Machine-learning estimates, not calculations

alpha-quartz silica [P3_221], complex of interstitial O and C at an interstitial site by estimated HSE06 hybrid DFT → pairing energy (> 0 is attractive) for EF at midgap 4.18 eV
m-zirconia, complex of Fe at an interstitial site and substitutional C on the O site by estimated HSE06 hybrid DFT → pairing energy (> 0 is attractive) for EF at midgap 0.44 eV
diamond-cubic Ge [Fd-3m], Au on Ge's site next to O on Ge's site by ML-HSE06 hybrid DFT → pairing energy (> 0 is attractive) for neutral defects 1.89 eV
wurtzite ZnO [P63mc], As on Zn's site next to interstitial Be by ML-predicted HSE06 hybrid DFT → pairing energy (> 0 is attractive) for neutral defects 0.24 eV
rhombohedral lanthanum aluminate, complex of a vacancy on the La sublattice and substitutional Ge on the Al site by ML-HSE06 hybrid DFT → pairing energy (> 0 is attractive) for Ge_Al^+ + V_La^0 -> (Ge_Al–V_La)^+ 0.1 eV
beta-silicon nitride, complex of substitutional Lu on the Si site and substitutional Lu on the Si site by estimated HSE06 hybrid DFT → pairing energy (> 0 is attractive) for Lu_Si^- + Lu_Si^0 -> (Lu_Si–Lu_Si)^- 0.28 eV
sinoite (disilicon dinitride oxide), complex of substitutional Cd on the Si site and substitutional As on the O site by ML-estimated HSE06 hybrid DFT → pairing energy (> 0 is attractive) for As_O^- + Cd_Si^2- -> (As_O–Cd_Si)^3- -1.36 eV
diamond cubic silicon, complex of Li at an interstitial site and Cl at an interstitial site by ML-predicted HSE06 hybrid DFT → pairing energy (> 0 is attractive) for EF at midgap -0.04 eV
cubic diamond (carbon), complex of Cu at an interstitial site and substitutional N by estimated HSE06 hybrid DFT → pairing energy (> 0 is attractive) for N_C^0 + Cu_i^0 -> (N_C–Cu_i)^0 3.09 eV
CaF2 (calcium fluoride) [Fm-3m], complex of substitutional Y on the Ca site and substitutional Ag on the Ca site by ML-estimated HSE06 hybrid DFT → pairing energy (> 0 is attractive) for EF at the CBM 0.15 eV
sapphire (alumina), complex of substitutional W on the Al site and substitutional C on the Al site by ML-estimated HSE06 hybrid DFT → pairing energy (> 0 is attractive) for neutral defects 2.49 eV
Cu2O (cuprous oxide) [Pn-3m], complex of F at an interstitial site and substitutional La on the Cu site by estimated HSE06 hybrid DFT → pairing energy (> 0 is attractive) for La_Cu^2+ + F_i^- -> (La_Cu–F_i)^+ 1.56 eV